Estimated by a model fitted to DFT

| Compound | Theory | Remark | Ideal work of separation [J/m^2] |
|---|---|---|---|
| orthorhombic Pt$_{3}$Ge$_{2}$(100) with an orthorhombic Cu$_{2}$GeTe$_{3}$(010) overlayer | ML-estimated r2SCAN+rVV10 | - | 1.6 |
| fcc Co(111) with an orthorhombic Ru$_{5}$Si$_{3}$(010) overlayer | ML-estimated r2SCAN+rVV10 | - | 4 |
| cubic ZrN(100) with a monoclinic ZrTe$_{3}$(001) overlayer | ML-estimated r2SCAN+rVV10 | - | 1.3 |
| Fm-3m La(100) on Fd-3m Fe3O4(100) | ML-estimated r2SCAN+rVV10 | - | 2.9 |
| orthorhombic Rb$_{2}$S$_{3}$(010) with a fcc Au(111) overlayer | ML-estimated r2SCAN+rVV10 | this method failed a lab check: work of separation | 0.7 |
| rhombohedral KYS$_{2}$(0001) with a tetragonal BaSe$_{3}$(100) overlayer | ML-estimated r2SCAN+rVV10 | - | 0.4 |
| P42/mnm TaO2(110) on F-43m InP(111)A | ML-estimated r2SCAN+rVV10 | this method failed a lab check: work of separation | 1.5 |
| cubic CaSe(100) with a tetragonal AgGaS$_{2}$(101) overlayer | ML-estimated r2SCAN+rVV10 | - | 0.5 |
| rock-salt KI(100) with a cubic BAs(110) overlayer | ML-estimated r2SCAN+rVV10 | - | 0.3 |
| trigonal V$_{6}$C$_{5}$(0001) with a fcc Co(100) overlayer | ML-estimated r2SCAN+rVV10 | - | 5.4 |
| Pm-3m KMgF3(110) on F-43m GaAs(110) | ML-estimated r2SCAN+rVV10 | - | 0.8 |
| Fm-3m MgS(100) on Pnma GeSe(100) | ML-estimated r2SCAN+rVV10 | - | 0.4 |
| tetragonal Pt$_{3}$Ge(101) with a tetragonal MnIr(112) overlayer | ML-estimated r2SCAN+rVV10 | - | 3.9 |
| hexagonal NbN(10$\bar{1}$2) with a CrB-type TaB(001) overlayer | ML-estimated r2SCAN+rVV10 | - | 4.6 |
| cubic ZnSe(110) with a cubic La(111) overlayer | ML-estimated r2SCAN+rVV10 | this method failed a lab check: work of separation | 1.8 |
| SiO$_{2}$(101) [I$\bar{4}$2d] with an antifluorite Na$_{2}$Te(111) overlayer | ML-estimated r2SCAN+rVV10 | - | 1.4 |
| Mg(0001) on a N-ended TaN(10$\bar{1}$2) (tungsten carbide structure) substrate | ML-estimated r2SCAN+rVV10 | this method has passed no lab check, and failed one on pairs that react | 2.3 |
| PuBr3-type DyCl$_{3}$(010) with an orthorhombic PtSi(101) overlayer | ML-estimated r2SCAN+rVV10 | this method failed a lab check: work of separation | 0.6 |
| WC-type MoP(0001) with an orthorhombic CaTi$_{2}$O$_{4}$(001) overlayer | ML-estimated r2SCAN+rVV10 | - | 3.1 |
| rock-salt TbAs(100) with a B2 TiRe(100) overlayer | ML-estimated r2SCAN+rVV10 | - | 3 |
| RuAl(110) on a VSi$_{2}$(0001) (C40 type) substrate | ML-estimated r2SCAN+rVV10 | this method has passed no lab check, and failed one on pairs that react | 4.5 |
| tetragonal CuInS$_{2}$(101) with a tetragonal Nb$_{5}$Se$_{4}$(100) overlayer | ML-estimated r2SCAN+rVV10 | this method failed a lab check: work of separation | 0.6 |
| rhombohedral KLaTe$_{2}$(10$\bar{1}$4) with a trirutile MgSb$_{2}$O$_{6}$(001) overlayer | ML-estimated r2SCAN+rVV10 | - | 1.7 |
| monoclinic TaTe$_{2}$(20$\bar{1}$) with a Heusler Co$_{2}$MnSn(111) overlayer | ML-estimated r2SCAN+rVV10 | - | 1.8 |